Values estimated by a neural network:

Ca migration by the vacancy mechanism in Sr3Ca6WO12 [P-3m1] (charge: 2, path: the easiest) was studied in ML-HSE06 on a learned potential's paths, where its migration barrier equals 1.35 eV.
Within ML-r²SCAN on a learned potential's paths, Gd vacancy hopping in Cs2GdYTe4 [#1] (ion charge: 2, path: the easiest) is found to have a migration barrier of 1.69 eV.
Within ML-r²SCAN on a learned potential's paths, Y vacancy hopping in Y3Al5O12 [#230] (ion charge: 3, path: the easiest) is found to have a migration barrier of 2.99 eV.
Within ML-r²SCAN on a learned potential's paths, B vacancy hopping in Ti2TaB4 [#44] (path: the easiest) is found to have a migration barrier of 1.79 eV.
Within ML-r²SCAN+rVV10 on a learned potential's paths, V migration by the interstitial mechanism in Sr3VSe5 [Pnma] (charge: 2, path: the easiest) is found to have a migration barrier of 0.74 eV.
Within ML-HSE06 on a learned potential's paths, K vacancy hopping in K4CdSbP [#160] (ion charge: 2, path: the easiest) is found to have a migration barrier of 0.27 eV.
Mg vacancy hopping in Mg2GeS3 [#44] (path: the easiest) was studied in ML-r²SCAN on a learned potential's paths, where its migration barrier equals 0.72 eV.
Within ML-r²SCAN on a learned potential's paths, Sn migration by the interstitial mechanism in Zr5AlSn3 [P63/mcm] (path: the easiest) is found to have a migration barrier of 0.61 eV.
Within ML-r²SCAN+rVV10 on a learned potential's paths, O migration by the interstitial mechanism in BaNa2CdS2O2 [P-1] (path: the easiest) is found to have a migration barrier of 0.82 eV.
Within ML-r²SCAN on a learned potential's paths, Sr vacancy hopping in Sr2Sn [#225] (ion charge: 2, path: the easiest) is found to have a migration barrier of 0.53 eV.
Be vacancy hopping in Be4SiC3 [#166] (ion charge: 2, path: the easiest) was studied in ML-r²SCAN on a learned potential's paths, where its migration barrier equals 1.12 eV.
Interstitial Ag (Ag_i) diffusion in La3AgGeO7 [#173] (ion charge: 1, path: the easiest) was studied in ML-r²SCAN on a learned potential's paths, where its migration barrier equals 0.24 eV.
Interstitial Sb (Sb_i) diffusion in CaAl2In6Co6SnSb6 [#121] (path: the easiest) was studied in ML-r²SCAN+rVV10 on a learned potential's paths, where its migration barrier equals 0.76 eV.
Within ML-HSE06 on a learned potential's paths, O vacancy hopping in MgCrO4 [#2] (ion charge: -2, path: the easiest) is found to have a migration barrier of 0.77 eV.
Interstitial Zn (Zn_i) diffusion in ZnGeN2 [#33] (ion charge: 2, path: the easiest) was studied in ML-r²SCAN on a learned potential's paths, where its migration barrier equals 0.22 eV.
Within ML-r²SCAN on a learned potential's paths, C migration by the vacancy mechanism in Ti3PdC4 [Pm-3m] (path: the easiest) is found to have a migration barrier of 2.29 eV.
Within ML-HSE06 on a learned potential's paths, Re vacancy hopping in RbCa2ReN4 [#31] (ion charge: 2, path: the easiest) is found to have a migration barrier of 2.18 eV.
Within ML-r²SCAN on a learned potential's paths, Cs vacancy hopping in CsRbNaPO4 [#198] (ion charge: 1, path: the easiest) is found to have a migration barrier of 0.56 eV.
S migration by the vacancy mechanism in Ca4GeS5 [I4] (charge: -2, path: the easiest) was studied in ML-HSE06 on a learned potential's paths, where its migration barrier equals 1.34 eV.
B vacancy hopping in RaBON [#161] (ion charge: 3, path: the easiest) was studied in ML-r²SCAN+rVV10 on a learned potential's paths, where its migration barrier equals 1.84 eV.
Within ML-r²SCAN on a learned potential's paths, interstitial C (C_i) diffusion in BiY2C2 [#139] (path: the easiest) is found to have a migration barrier of 0.82 eV.
Within ML-r²SCAN on a learned potential's paths, interstitial Zn (Zn_i) diffusion in Zn12InCu3Ag3Rh [#129] (path: the easiest) is found to have a migration barrier of 0.25 eV.
Within ML-r²SCAN on a learned potential's paths, O migration by the vacancy mechanism in TiO2 [P42/mnm] (path: the easiest) is found to have a migration barrier of 1.08 eV.
Tl migration by the interstitial mechanism in TlYTe2 [R-3m] (charge: 2, path: the easiest) was studied in ML-r²SCAN on a learned potential's paths, where its migration barrier equals 0.40 eV.
Within ML-r²SCAN+U on a learned potential's paths, Ga migration by the vacancy mechanism in Ga2NiRuO6 [P21/c] (charge: 3, path: the easiest) is found to have a migration barrier of 1.40 eV.
Within ML-r²SCAN+rVV10 on a learned potential's paths, Bi vacancy hopping in TaNb2NiBi4 [#139] (path: the easiest) is found to have a migration barrier of 1.03 eV.
Cd migration by the vacancy mechanism in CdGaSbSe [R3m] (charge: 2, path: the easiest) was studied in ML-r²SCAN+rVV10 on a learned potential's paths, where its migration barrier equals 0.84 eV.
Lu migration by the vacancy mechanism in LuNbO4 [P2/c] (charge: 3, path: the easiest) was studied in ML-HSE06 on a learned potential's paths, where its migration barrier equals 2.58 eV.
Within ML-HSE06 on a learned potential's paths, Ag migration by the vacancy mechanism in AgSnSI [Pmma] (charge: 1, path: the easiest) is found to have a migration barrier of 0.21 eV.
Interstitial Au (Au_i) diffusion in Zr2TiAu [#71] (path: the easiest) was studied in ML-r²SCAN on a learned potential's paths, where its migration barrier equals 0.52 eV.
Interstitial Cu (Cu_i) diffusion in Cu2SiS3 [#9] (ion charge: 1, path: the easiest) was studied in ML-r²SCAN on a learned potential's paths, where its migration barrier equals 0.13 eV.
Within ML-r²SCAN on a learned potential's paths, Nb vacancy hopping in NbBTe2 [#122] (ion charge: 1, path: the easiest) is found to have a migration barrier of 2.80 eV.